Approximate values from a learned model for possibly hypothetical materials (not simulated directly)

Task: estimate the ML-r²SCAN result for orthorhombic Zr3NiCu2(010) (Cmmm, #65).
Answer: work function φ 3.81 eV

Q: What does ML-r²SCAN give for orthorhombic HfSnO4 (Pmmm, #47) (temperature: 300)?
A: The lattice contribution to the thermal conductivity at 300 K (directional average, single isotope per element, r2SCAN + BTE) is 29.8 W m⁻¹ K⁻¹.